Approximate values from a learned model for possibly hypothetical materials (not calculations).

orthorhombic KLiPuSe3 in No. 63 / ML-DFT-HSE06 / estimated energy gap 1.20 eV
melt-quenched amorphous TeO2-Nb2O5-Al2O3 (molar ratio 82.4:11.2:6.5) / ML-DFT-r2SCAN (remark: a learned potential made the glass) / static relative permittivity 21.1
Cs15K9Ba3Ti6Rh2O30 in I-4, Cs on O's site / ML-DFT-HSE06 (remark: further charges may be stable) / (0/+1) thermodynamic transition level above the valence band edge 1.65 eV
Zr2InNi8Ru3Rh in P4/mmm / ML-DFT-r2SCAN / Drude plasma frequency 3.43 eV
triclinic Cs7Mo3O13 in No. 2 / ML-DFT-HSE06 / estimated energy gap 2.82 eV
YAl3(BO3)4 in R32 / ML-DFT-HSE06 / high-frequency relative permittivity 2.99
rhombohedral CdGaAsS in No. 160, Cu_Ga center / an ML model of the study of a defect (r2SCAN, against HSE06's band edges) (remark: further charges may be stable) / defect formation energy at mid-gap under the most favorable growth conditions 1.26 eV
triclinic ThTeS in No. 2 / ML-r2SCAN+rVV10 / G 30.7 GPa
orthorhombic Zn2SnPb3S6 in No. 19 / ML-DD-RSH-CAM with spin-orbit coupling / estimated energy gap 1.91 eV
ThPt4Cd in F-43m / ML-DFT-r2SCAN / room-temperature resistivity 34.5 micro-ohm cm
amorphous Co89Ta6B5 / ML-DFT-r2SCAN (remark: a learned potential made the glass) / E_form 0.09 eV atom⁻¹
In0.375Ga0.625As0.0625Sb0.9375/In0.75Al0.25As0.75Sb0.25 on In0.75Al0.25As(001) / ML-HSE06 with spin–orbit coupling (remark: this method failed a lab check) / valence band lineup (first layer measured from the second layer) 0.63 eV
monoclinic PdSi15N16 in No. 8 / ML-DFT-r2SCAN / incompressibility 189 GPa
monoclinic VPd2Au6 in No. 12 / ML-DFT-r2SCAN / estimated energy gap 0.00 eV
La2Al2Cu2Hg2Te4S5 in Pmn21 / ML-optB88-vdW / ΔHf -0.93 eV atom⁻¹
melt-quenched amorphous Ti64S19Te17 / ML-r2SCAN with HSE06's shift (remark: a learned potential made the glass; this method failed a lab check) / estimated optical band gap Eg from the Tauc plot 2.72 eV
Ca4LaY6CuPd7 in Amm2 / ML-DFT-r2SCAN / estimated energy gap 0.00 eV
tetragonal CsLiZnS2 in No. 119, Ni_Zn center / ML-r2SCAN with HSE06 band edges (remark: further charges may be stable) / (−1/0) thermodynamic transition level above the valence band edge 2.51 eV
cubic ZrIr3 (110)/cubic MgS (100) contact / ML-r2SCAN+rVV10 with HSE06 band edges (remark: this method failed a lab check) / n-type Schottky barrier height 1.31 eV
hexagonal Sn5W8O22 in No. 176, Te_O center, defect formation energy minimized over growth conditions / ML-r2SCAN with HSE06 band edges (remark: further charges may be stable) / defect formation enthalpy with the Fermi energy at midgap 1.83 eV
interface between Pt (111) and MoO2 (−101) / ML-r2SCAN+rVV10 (remark: this method failed a lab check) / interfacial work of separation 1.29 J m⁻²
InBi7Se8S6 in R-3 / ML-r2SCAN+rVV10 / estimated energy gap 0.45 eV
triclinic Hf7SiO16 in No. 1, O vacancy (V_O) diffusion, ion charge: -2, path: the easiest / ML-HSE06 on a learned potential's paths / barrier height for migration 0.62 eV
monoclinic BaAlTaO5 in No. 15, (100) surface / ML-DFT-r2SCAN / ionization energy 5.72 eV